Estimated by a model fitted to DFT

Within ML-estimated DFT-HSE06, a Sc$_{Hf}$-W$_{Hf}$ pair in polar orthorhombic HfO$_{2}$ (Pca2$_{1}$) is found to have a binding energy (positive if they attract) (Sc_Hf(-1) + W_Hf(-1) → Sc_Hf–W_Hf(-2)) of -0.08 eV.